(111) W3Cu surface (Pm-3n)
functional: ML-r2SCAN meta-GGA
surface energy: 3.17 J/m2

(10-17) V2PTe2 surface (R-3m)
functional: ML-r2SCAN+rVV10
surface energy: 0.49 J/m2